ML estimates for materials that may not exist:

We ran ML-PBE0 on InV5F24 (P-1) and found that its μ_0M_s is 0.062 T. We ran ML-DFT-r2SCAN on Sc4Al4GaSiRu2 (P-4m2) and found that its μ_0M_s is 0.031 T. We ran ML-r2SCAN+rVV10 on CaVTe2 (P21/c) and found that its μ_0M_s is 0.001 T. When AlCuSn (P-62m) is calculated with ML-DFT-r2SCAN, the μ_0M_s is 0.024 T. When Mg2NbAlMo2O8 (Pmma) is calculated with ML-r2SCAN+U, the μ_0M_s is 0.005 T. When LaRh2IrAl4 (R-3m) is calculated with ML-DFT-r2SCAN, the μ_0M_s is 0.032 T. When Cu12SiP5 (P-62m) is calculated with ML-DFT-r2SCAN, the μ_0M_s is 0.029 T. We ran ML-r2SCAN+rVV10 on MnSb2Te4 (R-3m) and found that its μ_0M_s is 0.000 T. We ran ML-r2SCAN+rVV10 on NpRe2Br8 (C2/m) and found that its μ_0M_s is 0.046 T. When MgCoZn (Imma) is calculated with ML-DFT-r2SCAN, the μ_0M_s is 0.129 T. We ran ML-DFT-r2SCAN on Zr9UGa3Sb2Mo (P2/m) and found that its μ_0M_s is 0.009 T. We ran ML-r2SCAN+U on Sr3Cr2MoO9 (P-3m1) and found that its μ_0M_s is 0.000 T.